Machine-learning estimates, not calculations

## sapphire (Al<sub>2</sub>O<sub>3</sub>), vanadium interstitial defect adjacent to a Cu interstitial defect
ML-hybrid DFT (HSE06) results
E<sub>bind</sub> for E<sub>F</sub> at the CBM (positive = bound): 1.1 eV

## 4H-SiC, Pd_C-O_i pair
ML-estimated HSE06 results
energy lowering upon pairing, Pd_C(-1) + O_i(-2) → Pd_C–O_i(-3): 0.29 eV

## c-Si, Li at an interstitial site and the Mn-on-Si substitution on neighbouring sites
ML-estimated HSE06 results
neutral-state association energy: 0.92 eV

## orthorhombic Si2N2O, Zr on Si's site next to a vacancy of Si
ML-estimated HSE06 results
binding energy (positive if they attract) (Zr_Si(0) + v_Si(0) → Zr_Si–v_Si(0)): 1.66 eV